Estimates for ideal, clean interfaces

Crystal & Theory & Remark & Result \\
\hline
NdOBr(001) on ThOTe(001) & ML-r²SCAN+rVV10 & - & separation work 0.39 J/m^2 \\
Y(0001)/B-terminated ZrB2(0001) interface & ML-r²SCAN+rVV10 & this method has passed no lab check, and failed one on pairs that react & ideal work of separation (W_sep) 5.33 J/m^2 \\
Ni(111) on BaAgSb(10-12) & ML-r²SCAN+rVV10 & this method failed a lab check: work of separation & separation work 1.93 J/m^2 \\
Pm-3m MgPd(110) on Pm-3n V3Si(110) & ML-r²SCAN+rVV10 & - & separation work 3.03 J/m^2 \\
TiRu(110) on Nb(100) & ML-r²SCAN+rVV10 & - & separation work 4.2 J/m^2 \\
Ga2Se3(010) on AlAs(110) & ML-r²SCAN+rVV10 & - & separation work 1.34 J/m^2 \\
orthorhombic SrZrO3(001) on RuSi(110) & ML-r²SCAN+rVV10 & - & separation work 1.68 J/m^2 \\
Ni2B(101) on RuO2(110) & ML-r²SCAN+rVV10 & - & separation work 2.57 J/m^2 \\
NbO(100) on Cu2HgSiTe4(001) & ML-r²SCAN+rVV10 & this method failed a lab check: work of separation & separation work 2.78 J/m^2 \\
TaN(11-20) [P-62m] on ZnGa2O4(100) & ML-r²SCAN+rVV10 & this method failed a lab check: work of separation & separation work 1.6 J/m^2 \\
Zr3Te(110) on PrMg(110) & ML-r²SCAN+rVV10 & - & separation work 2.31 J/m^2 \\
Cr3Si(100) on PaAs(100) & ML-r²SCAN+rVV10 & - & separation work 3.07 J/m^2 \\